Wherever a method is named below, the value is a machine-learned estimate of what it would give, not a calculation or measurement. Some random noise has been added.

In estimated r2SCAN+rVV10, the relaxed work of separation (impurity left on the energetically preferred surface) associated with an overlayer of Pd(001) on Al2O3(11-20) (corundum structure) with 1/3 ML of Ti at the buried interface (remark: this method failed a lab check: a work of adhesion's change between two substrates) is 1.4 J/m2.
Property: interface segregation energy; system: P substituting for Si at the interface of SiGe(001) with an overlayer of amorphous Ti0.8Si0.2O2 (remark: an idealized interface; a learned potential made the glass); estimated r2SCAN value: -0.64 eV.
In the estimated r2SCAN description of the ScZn12 (relaxed from COD 1527690)/Si(111) heterointerface hosting a single Ta interstitial (remark: an idealized interface), the interface segregation energy (referenced to the dopant inside the semiconductor, negative if the best interface site attracts it) is -1.20 eV.
Estimated r2SCAN | an extra Hf atom between lattice sites at the boundary between SiGe(001) and a film of ReSi (remark: an idealized interface) | bulk-to-interface transfer energy (dopant energy at the best interface site minus that in the semiconductor) | about -2.9 eV
If estimated HSE06 is used for Bi at a site normally held by P directly beside Sn on the Ga sublattice in zinc-blende GaP (remark: all defects neutral), the resulting defect-pair binding energy is about 0.4 eV.
At the estimated HSE06 level, the binding energy (energy released when two neutral defects form a neutral pair) for Be occupying one W site paired with Fe at an interstitial site at nearest-neighbour distance in bulk 2H-WSe2 is 3.4 eV.
Here the relaxed work of separation (cost per unit area of detaching the film, with the impurity on the more favourable face) for the NiAl(110)/B-ended aluminium diboride-type YB2(0001) boundary decorated with 7.4 atoms of Cr per square nanometre (remark: not checked against measurements) is given by estimated r2SCAN as 2.8 J/m².
Turning to an overlayer of Pt(001) on LiCl(001) (rock salt structure) with 2.9 atoms/nm² of B at the buried interface (remark: not checked against measurements), the estimated r2SCAN relaxed work of separation (cost per unit area of detaching the film, with the impurity on the more favourable face) amounts to 0.01 J/m2.
